ML estimates for possibly hypothetical materials

Calculations on Cl incorporated on the Se sublattice in scandium(III) selenide in #70 with ML-HSE06 (remark: further charges may be stable) yield a transition level above valence band (+1/0) of 1.44 eV.
With ML-HSE06, we obtain for a Sr-on-Y antisite in SrY2Ge3O10 in #92 (remark: further charges may be stable) a transition level above valence band (+1/0) of 0.52 eV.
Calculations on a N self-interstitial in NH4SCN in #14 with ML-HSE06 (remark: further charges may be stable) yield a transition level above valence band (+1/0) of 1.30 eV.
Calculations on Al incorporated on the Zn sublattice in ZnWS3F2 in #63 with ML-HSE06 (remark: further charges may be stable) yield a transition level above valence band (+1/0) of 1.80 eV.
Calculations on Er incorporated on the Zn sublattice in Zn2Ge2AsP3 in #5 with ML-r2SCAN with HSE06 band edges (remark: further charges may be stable; 4f levels left out) yield a transition level above valence band (+1/0) of 1.64 eV.
With ML-r2SCAN with HSE06 band edges, we obtain for Mn incorporated on the Si sublattice in zircon-type ZrSiO4 (remark: further charges may be stable) a transition level above valence band (+1/0) of 1.36 eV.
With ML-HSE06, we obtain for interstitial H in lithium monophosphide in #154 (remark: further charges may be stable) a transition level above valence band (+1/0) of 0.94 eV.
With ML-r2SCAN with HSE06 band edges, we obtain for a Si-on-Ba antisite in BaSi4O9 in #5 (remark: further charges may be stable) a transition level above valence band (+1/0) of 2.91 eV.
Calculations on F incorporated on the Se sublattice in LuNbSe4 (lutetium niobium selenide) in #13 with ML-HSE06 (remark: further charges may be stable) yield a transition level above valence band (+1/0) of 0.78 eV.
Calculations on Cu incorporated on the Nb sublattice in K3NbSe4 (potassium niobium selenide) in #62 with ML-HSE06 (remark: further charges may be stable) yield a transition level above valence band (+1/0) of 0.34 eV.
With ML-HSE06, we obtain for Er incorporated on the Sr sublattice in strontium oxide in #225 (remark: further charges may be stable; 4f levels left out) a transition level above valence band (+1/0) of 4.88 eV.
Calculations on a missing Si atom in Ga2Si2O7 in #12 with ML-r2SCAN with HSE06 band edges (remark: further charges may be stable) yield a transition level above valence band (+1/0) of 2.43 eV.